Surrogate-model predictions for possibly hypothetical materials:

[ML-r2SCAN+rVV10] BaCa4CrAs2 [Cmcm]: E_form = -0.76 eV per atom
[ML-HSE06] rhombohedral K₃Re₂O₈ [R3m]: E_form = -1.78 eV per atom
[ML-r2SCAN] monoclinic MgPd₃Cu [C2/c]: E_form = -0.38 eV per atom
[ML-r2SCAN] tetragonal Ni₃B₂ [P4/mbm]: E_form = -0.22 eV per atom